Machine-learning estimates for materials that may not exist (not simulated directly)

ML-r2SCAN gives the (20-1) surface of Ac2P3N7 (C2/c) (from the bulk band edges) an ionization potential of 4.72 eV.

ML-r2SCAN predicts that AuCaGaO4 (101) (Pnna) (from the bulk band edges) has an ionization potential of 6.01 eV.

ML-HSE06 gives the (100) surface of Zn2SiS4 (Pnma) (from the bulk band edges) an ionization potential of 7.35 eV.

ML-HSE06 gives the (102) surface of Sr2HfSiO6 (P4/mmm) (from the bulk band edges) an ionization potential of 6.68 eV.

ML-HSE06 gives As4B3Hf2InO20 (210) (Pa-3) (from the bulk band edges) an ionization potential of 9.14 eV.

ML-r2SCAN+rVV10 gives BiInSe3 (102) (Pnma) (from the bulk band edges) an ionization potential of 5.83 eV.

ML-r2SCAN+U gives Ge2LiMnO6 (11-1) (C2/c) (from the bulk band edges) an ionization potential of 6.87 eV.

ML-HSE06 predicts that B2O6RhY (011) (C2/c) (from the bulk band edges) has an ionization potential of 6.98 eV.

ML-HSE06 gives Ge2NbO8Y (001) (I-4m2) (from the bulk band edges) an ionization potential of 8.65 eV.

ML-r2SCAN gives Cl4Lu2O (010) (Pnna) (from the bulk band edges) an ionization potential of 8.16 eV.

ML-r2SCAN predicts that H2O2Sr (011) (Pnma) (from the bulk band edges) has an ionization potential of 5.48 eV.

ML-r2SCAN+rVV10 gives BaBi2ClF3Se2 (011) (Ama2) (from the bulk band edges) an ionization potential of 5.74 eV.

ML-r2SCAN predicts that the (201) surface of Cs8Mg2In11Co2Hg (P4/mbm) (from the bulk band edges) has an ionization potential of 2.59 eV.

ML-HSE06 predicts that BaCsH6Pd2Rb4Rh (210) (P-1) (from the bulk band edges) has an ionization potential of 2.91 eV.

ML-HSE06 predicts that the (001) surface of AgSc(WO4)2 (C2/m) (from the bulk band edges) has an ionization potential of 6.65 eV.

ML-HSE06 predicts that the (110) surface of Sr3HfO5 (I4/mcm) (from the bulk band edges) has an ionization potential of 4.79 eV.

ML-r2SCAN predicts that LiAs2C3H (101) (P4/mbm) (from the bulk band edges) has an ionization potential of 4.95 eV.

ML-r2SCAN+rVV10 gives Cl6O4SiSr5 (110) (C2/c) (from the bulk band edges) an ionization potential of 6.81 eV.

ML-HSE06 predicts that AmF7H8O2 (10-1) (P2_1/c) (from the bulk band edges) has an ionization potential of 8.03 eV.

ML-r2SCAN+rVV10 gives the (101) surface of Ba2SiS4 (Pnma) (from the bulk band edges) an ionization potential of 5.18 eV.

ML-r2SCAN predicts that Al2C3N6 (11-23) (R-3c) (from the bulk band edges) has an ionization potential of 7.32 eV.

ML-HSE06 gives IrKO6Pr2 (010) (P2_1/c) (from the bulk band edges) (remark: 4f levels left out) an ionization potential of 4.87 eV.

ML-r2SCAN gives GeIn2PdS4 (10-1) (P1) (from the bulk band edges) an ionization potential of 5.53 eV.

ML-HSE06 predicts that MgCl2·H2O (010) (Pnma) (from the bulk band edges) has an ionization potential of 8.42 eV.

ML-r2SCAN predicts that O4Ru2Sr (101) (P2_1/m) (from the bulk band edges) has an ionization potential of 3.84 eV.

ML-r2SCAN+rVV10 gives BaCeH3N5O (010) (P1) (from the bulk band edges) an ionization potential of 4.47 eV.

ML-r2SCAN gives Co2Cs4O12Ru2W (10-1) (Cm) (from the bulk band edges) an ionization potential of 3.38 eV.

ML-HSE06 gives CdFr2Sn (110) (Cmcm) (from the bulk band edges) an ionization potential of 2.26 eV.

ML-HSE06 gives the (011) surface of RaSm2CoO5 (Immm) (from the bulk band edges) (remark: 4f levels left out) an ionization potential of 3.33 eV.

ML-r2SCAN+rVV10 predicts that the (1-10) surface of C12H10Cl3P2Ga (P-1) (from the bulk band edges) has an ionization potential of 6.33 eV.

ML-HSE06 predicts that the (11-1) surface of C4H3KCl2O4 (P21) (from the bulk band edges) has an ionization potential of 7.10 eV.

ML-r2SCAN predicts that Mg2O7V2 (110) (C2/m) (from the bulk band edges) has an ionization potential of 7.95 eV.